Machine-learning estimates, not calculations

Calculations on the As_Ti-V_Ti pair, q = -3 in TiO2 [I41/amd] (anatase) with ML-predicted r2SCAN yield a hopping barrier for long-range diffusion of 2.57 eV.

Calculations on interstitial Pt diffusion in ZrSiO4 [I41/amd] (zircon-type, charge 0) with ML-predicted r2SCAN yield a migration barrier of 0.58 eV.

With surrogate HSE06, we obtain for Mn atom at an interstitial site [+3] in wurtzite GaN a migration barrier of 1.33 eV.

Calculations on interstitially diffusing Mn in the +1 charge state in θ-Al2O3 with estimated r2SCAN yield an activation energy for migration of 0.35 eV.

Calculations on the interstitial B atom in charge state +1 in WSe2 (bulk 2H) with surrogate r2SCAN yield a hopping barrier for long-range diffusion of 1.07 eV.

With surrogate HSE06, we obtain for Ba_i carrying total charge +2 in zinc-blende AlAs a migration barrier of 1.5 eV.

Calculations on the +1 state of interstitial Co in BN [P63/mmc] (hexagonal) with estimated r2SCAN yield a migration barrier of 0.19 eV.

Calculations on interstitially diffusing Sn, q = 0 in CdTe [F-43m] (zinc-blende) with ML-r2SCAN yield a migration barrier of 0.62 eV.

With surrogate r2SCAN, we obtain for the +1 state of interstitial Sb in BAs (zinc-blende) a rate-limiting migration barrier of 1.82 eV.

Calculations on the Ru_Si-V_Si pair in orthorhombic NiSi with estimated r2SCAN yield a rate-limiting migration barrier of 1.72 eV.

With ML-r2SCAN, we obtain for Sr migration by the interstitial mechanism in HfSiO4 [I41/amd] (zircon-type, charge +2) a kinetic barrier to long-range diffusion of 0.65 eV.

With surrogate r2SCAN, we obtain for W_int(0) in GaP [F-43m] (zinc-blende) a migration barrier of 1.22 eV.

With ML-predicted HSE06, we obtain for migration of interstitial Hf in ZnS [F-43m] (zinc-blende, charge +1) a hopping barrier for long-range diffusion of 1.42 eV.

Calculations on migration of interstitial N in HfO2 [P21/c] (monoclinic, charge -1) with ML-r2SCAN yield a diffusion barrier of 1.97 eV.

With estimated r2SCAN, we obtain for P on interstitial sites in the +1 charge state in InGaZnO4 (ordered crystalline) a migration energy of 1.19 eV.

Calculations on interstitial Si diffusion in HfZrO4 [Pc] (ordered ferroelectric, charge 0) with ML-predicted HSE06 yield a migration barrier of 1.3 eV.

With ML-r2SCAN, we obtain for Al_Ru + V_Ru complex in hcp Ru a rate-limiting migration barrier of 2.13 eV.

With ML-estimated r2SCAN, we obtain for substitutional Ga on the C sublattice diffusing with a C vacancy in TiC (rock-salt) a hopping barrier for long-range diffusion of 4.74 eV.

With estimated HSE06, we obtain for Ti substituting Be and migrating via a Be vacancy in the -2 charge state in BeO (wurtzite) a diffusion barrier of 2.34 eV.

With ML-r2SCAN, we obtain for K interstitial in the +1 charge state in zinc-blende InP a migration barrier of 1.19 eV.

Calculations on Ge on the Ca site paired with a Ca vacancy in the -2 charge state in CaF2 [Fm-3m] (fluorite-type) with surrogate HSE06 yield a migration barrier of 1.74 eV.

Calculations on substitutional Re on the Zn sublattice diffusing with a Zn vacancy carrying total charge 0 in ZnTe (zinc-blende) with ML-HSE06 yield a rate-limiting migration barrier of 1.88 eV.

Calculations on gold migration by the interstitial mechanism in Ge [Fd-3m] (diamond-cubic, charge -1) with ML-predicted r2SCAN yield a migration energy of 0.49 eV.

Calculations on vacancy-assisted Re on Si sites (with V_Si) carrying total charge +1 in Si (diamond-cubic) with estimated HSE06 yield a migration barrier of 2.04 eV.